- CuSCN in P63mc, interstitial Li: ML-HSE (remark: further charges may be stable) ε(+1/0) − E_v 2.07 eV